formula; space group; system; method; remark; E(0/1+) - E_VBM [eV]
tetragonal Ag2InAlSe4; I-4; substitutional Hf on the In site; ML-r2SCAN+rVV10 with HSE06 band edges; further charges may be stable; 1.56
monoclinic ZrO2; P21/c; substitutional Sc on the Zr site; ML-r2SCAN with HSE06 band edges; further charges may be stable; 0.61